ML estimates for materials that may not exist (not calculations).

We ran ML-r2SCAN meta-GGA on the Ge–Al antisite pair in Cs3AlGe2O7 [C2/c, #15] (charge: 0) and found that its total energy change on exchanging the positions of two nearby atoms is 0.95 eV.

When PrCo4B [P6/mmm, #191] is calculated with ML-r2SCAN meta-GGA, the plasma frequency ωp is 3.02 eV.

We ran ML-r2SCAN meta-GGA on a (112) slab of CaHg2 [I41/amd, #141] and found that its work function φ is 3.29 eV.

We ran ML-r²SCAN with HSE06's shift on amorphous Hf86Zr9La3Si2 oxide (remark: a learned potential made the glass; this method failed a lab check) and found that its predicted Eg (Tauc) is 5.42 eV.

When a V_C center in C7H7NO3 [P-1, #2] is calculated with ML-HSE06 hybrid DFT (remark: further charges may be stable), the trap level Et − Ev (0/-) is 3.02 eV.

We ran ML-r2SCAN meta-GGA on TlAlSnS3 [P21/m] and found that its average electron effective mass is 0.44 m_0.

When the HfS2 monolayer/NbSe2 interface is calculated with ML-r²SCAN+rVV10, the work per unit area to rigidly separate the interface is 0.26 J/m².

When a (010) slab of Pd9Au2Hg2ZnAs2 [Cmmm, #65] is calculated with ML-r2SCAN meta-GGA, the work function φ is 4.65 eV.

When Ba2MgP2 [Ibam] is calculated with ML-r²SCAN+rVV10 (remark: without LO-TO splitting), the highest Γ-point phonon frequency is 327 1/cm.

We ran ML-r²SCAN+rVV10 on Tl2Cu3Hg4Au3Cl18 [I4/mmm, #139] and found that its average electron effective mass is 0.77 m_0.

When Cs2Rb2WO5 [Pm, #6] is calculated with ML-r2SCAN meta-GGA, the B0 is 26.4 GPa.

We ran ML-HSE06 + spin-orbit coupling on the InGaAs (31.25% In)/AlAs heterojunction on a (001) InP substrate (remark: this method failed a lab check) and found that its valence band offset ΔEv (positive if lower in AlAs) is 0.47 eV.

We ran ML-r²SCAN with HSE06's shift on amorphous 70.9ZnO–14.3In2O3–14.9WO3 (mol%) (remark: a learned potential made the glass; this method failed a lab check) and found that its predicted Eg (Tauc) is 2.96 eV.

When a (100) slab of HfSn4O10 [P21, #4] (from the bulk band edges) is calculated with ML-HSE06 hybrid DFT, the ionization potential is 9.00 eV.

When cubic CdS (110) contacted by L21 Co2FeAl (111) is calculated with ML-r²SCAN+rVV10 with HSE06 band edges (remark: this method failed a lab check), the Ec − EF at the interface is 0.06 eV.

When a V_O center in NiMoO4 [I41/a, #88] (optimal growth conditions for forming the defect) is calculated with ML-r²SCAN with HSE06 band edges (remark: further charges may be stable), the formation energy (EF = Eg/2) is 0.82 eV.

We ran ML-r2SCAN meta-GGA on Ca2InGaS5 [C2/c, #15] and found that its ΔEf is -1.49 eV per atom.

When the Si–V antisite pair in HfVSi [I4/mmm, #139] (charge: 0) is calculated with ML-r2SCAN meta-GGA, the total energy change on exchanging the positions of two nearby atoms is 2.69 eV.

When K4HfTe4 [Amm2, #38] is calculated with ML-r²SCAN+rVV10 (remark: without LO-TO splitting), the highest Γ-point phonon frequency is 204 1/cm.

When a (101) slab of Ac2CdO4 [Pbca, #61] is calculated with ML-r²SCAN+rVV10, the surface energy σ is 0.94 J/m².

We ran ML-r2SCAN meta-GGA on yttrium dissolved at low concentration in Mn [I-43m, #217] and found that its E_sol relative to the pure solute element is 0.54 eV.

When CaMnPN [P4/nmm, #129] is calculated with ML-r2SCAN meta-GGA, the shear modulus is 55 GPa.

We ran ML-r2SCAN meta-GGA on Mg(IO3)2·H2O [P21/c] and found that its average electron effective mass is 1.86 m_0.

We ran ML-r2SCAN meta-GGA on a (101) slab of Sr4MgIn [P4/mmm, #123] and found that its surface energy σ is 0.50 J/m².